Surrogate-model predictions

{"formula": "alpha-quartz SiO2", "case": "Li_i–Sc_Si center", "xc": "ML-HSE", "remark": "shallow levels aren't counted", "E(2-/0) - E_VBM [eV]": 7.45}
{"formula": "α-Al2O3", "sg": "R-3c", "case": "Sc on Al's site next to Y on Al's site", "xc": "surrogate HSE", "remark": "shallow levels aren't counted", "E(+/2+) - E_VBM [eV]": 0.04}
{"formula": "c-Si", "case": "Na_i–V_Si center", "xc": "surrogate HSE", "remark": "shallow levels aren't counted", "acceptor ionization energy (-/0) [eV]": 0.69}
{"formula": "cubic Y2O3", "case": "Zn_Y–Te_O center", "xc": "ML-HSE", "remark": "shallow levels aren't counted", "E(-/+) - E_VBM [eV]": 2.15}
{"formula": "ZB InP", "case": "Li_i–V_In center", "xc": "ML-HSE", "remark": "shallow levels aren't counted", "acceptor ionization energy (-/0) [eV]": 0.28}
{"formula": "beta-Si3N4", "sg": "No. 176", "case": "In_Si–Hf_Si center", "xc": "estimated HSE", "remark": "shallow levels aren't counted", "E(2-/-) - E_VBM [eV]": 5.13}
{"formula": "2H-MoS2", "sg": "No. 194", "case": "Ti_Mo–In_Mo center", "xc": "ML-estimated HSE", "remark": "shallow levels aren't counted", "E(2-/-) - E_VBM [eV]": 0.4}
{"formula": "monoclinic ZrO2", "case": "Na_i–Ti_Zr center", "xc": "ML-HSE", "remark": "shallow levels aren't counted", "acceptor ionization energy (-/0) [eV]": 4.84}
{"formula": "wurtzite ZnO", "sg": "P63mc", "case": "B on Zn's site next to interstitial H", "xc": "ML-predicted HSE", "remark": "shallow levels aren't counted", "E(0/2+) - E_VBM [eV]": 2.52}
{"formula": "4H-SiC", "case": "S_Si–Bi_C center", "xc": "surrogate HSE", "remark": "shallow levels aren't counted", "E(0/+) - E_VBM [eV]": 2.52}
{"formula": "monoclinic Ga2O3", "case": "Na_Ga–Mg_Ga center", "xc": "ML-estimated HSE", "remark": "shallow levels aren't counted", "acceptor ionization energy (-/0) [eV]": 1.24}
{"formula": "orthorhombic HfO2", "sg": "No. 29", "case": "O_i–I_O center", "xc": "ML-estimated HSE", "remark": "shallow levels aren't counted", "E(+/3+) - E_VBM [eV]": 1.28}
{"formula": "rhombohedral LaAlO3", "sg": "No. 167", "case": "In_Al–Ca_Al center", "xc": "ML-predicted HSE", "remark": "shallow levels aren't counted", "E(0/+) - E_VBM [eV]": 0.53}
{"formula": "hexagonal La2O3", "case": "Be_i–I_O center", "xc": "surrogate HSE", "remark": "shallow levels aren't counted", "E(+/3+) - E_VBM [eV]": 3.76}
{"formula": "cubic diamond (C)", "case": "Si_C–Pd_C center", "xc": "estimated HSE", "remark": "shallow levels aren't counted", "E(0/+) - E_VBM [eV]": 1.44}
{"formula": "bixbyite In2O3", "sg": "No. 206", "case": "Se_O–C_In center", "xc": "ML-predicted HSE", "remark": "shallow levels aren't counted", "E(3+/5+) - E_VBM [eV]": 0.71}
{"formula": "monoclinic InGaZnO4", "sg": "No. 10", "case": "V_In–B_In center, chemically ordered alloy", "xc": "ML-predicted HSE", "remark": "shallow levels aren't counted", "E(2-/0) - E_VBM [eV]": 1.39}
{"formula": "wurtzite AlN", "sg": "P63mc", "case": "Hf on Al's site next to Mo on Al's site", "xc": "estimated HSE", "remark": "shallow levels aren't counted", "E(2-/-) - E_VBM [eV]": 5.38}